CrNb6Ru in I4/mmm, No. 139 | ML-DFT (r2SCAN) | bulk modulus 193 GPa
MgRhRuSi in F-43m, No. 216 | ML-DFT (r2SCAN) | shear modulus 112 GPa
CrSi/BAs(110) Schottky junction | ML-DFT (r2SCAN) | interface energy 1.89 J/m²
Bi2Cl9NaRb2 in P-3m1, No. 164 | ML-r2SCAN+rVV10 | hole mass 1.56 m_e
AlCuO5P(10-2) in P21/c, No. 14 | ML-DFT (r2SCAN) | ionization potential 6.77 eV
SrTl(110) deposited on BaMoO4(101) | ML-r2SCAN+rVV10 (remark: this method failed a lab check) | work of separation 0.78 J/m²
AgRu2Sc3(100) in P4/mmm, No. 123 | ML-r2SCAN+rVV10 | surface energy 2.04 J/m2
ordered Ge0.5Si0.5O2(121) in I-4, No. 82 | ML-DFT (r2SCAN) | surface energy 1.40 J/m2
Ba2HfS4(001)/BaTe3(101) junction, lattice match 2 | ML-r2SCAN+rVV10 with HSE06 band edges | valence offset (film less substrate) -0.47 eV
FeO6SnTi(001) in Cm, No. 8 | an ML model of the study of adsorption in HSE06 (starting from r2SCAN+rVV10's structures) | adsorption energy of O by HSE06 3.36 eV
C2Cu2HfS5 in C2/m | ML-DFT (r2SCAN) | hole mass 1.12 m_e
RbLiZnBr4 in P21/m, (10-1) surface | ML-r2SCAN+rVV10 | surface energy 0.19 J/m2
amorphous Ge0.69Ti0.31O2 | ML-r2SCAN+rVV10 (remark: a learned potential made the glass) | Young's modulus 55 GPa
a-HfSiO4–crystalline Zr3Ni interface | ML-DFT (r2SCAN) (remark: a learned potential made the glass) | unrelaxed work of separation 3.00 J/m²
BiInO3 in R3c, No. 161 | ML-DFT (r2SCAN) | static dielectric constant 31.1
P42/nmc HfO2(001) on P-3m1 Li2CeP2(0001) | ML-r2SCAN+rVV10 (remark: this method failed a lab check) | work of separation 0.79 J/m²